Surrogate-model predictions

Crystal, Symmetry, System, Theory, Result
low quartz (SiO2), -, C-N pair (C_Si–N_i), ML-HSE06, pairing energy for (C_Si–N_i)^2+ formed from C_Si^+ + N_i^+ (positive means attraction) 1.79 eV
beta-Si3N4, P63/m, As on N's site next to Zr on Si's site, surrogate HSE06, pairing energy for neutral pair from neutral constituents (positive means attraction) -0.04 eV